Estimates, from a fitted model

Each compound, then its ML-estimated band gap [eV]
VOsSb is 0.75
BaMg2(SO4)3 is 8.2
Zn0.57Fe0.43S [P6_3mc, no. 186] is 2.1
MoS3 is 1.5
BaGaAgS3 [Pnma, no. 62] is 2.7
Cs3Sb0.1Au1.9F9 is 2.8
K0.4Na1.6MgCl4 is 7.3
MnS3Cl2 is 2.5
Hf0.9Zr0.1S2 is 1.9
LaRb2P2S7 is 3.3
BeP4 is 1.0
Na2CoC4O4 [Fddd, no. 70] is 3.2
Ce0.71Gd0.29O1.9 is 3.2
Pb2Se0.75O0.25S is 0.43
KMn2FeP2O14 is 1.6
La0.5Y0.5H3 is 2.3
NaSr0.7Ca0.3Sb is 1.3
Dy2MnSi2Bi4S14 is 1.4
AlTeS2N2Cl5 is 2.9
Ba3As6N8O6 is 3.8
Sc0.8Cr0.2SbSe3 is 0.69
Ho4TiIn4Se4O10 is 1.5
S0.95Se0.05 is 2.6
KH4CNO2 is 5.3
SbS3 [P2_1/c, no. 14] is 1.9
LiNb0.09Sb2.91Pr4O12 is 3.2
Ba2SiSe2S2 is 3.4
Zn2GaAgO4 is 2.3
Cs2Cd3Ge2Se8 [C2] is 2.3
AsS0.25Se0.75 is 1.8
Tl0.42Bi2Se2.91S0.09 is 0.44
Fe0.6Pt0.4Cr2O4 is 2.0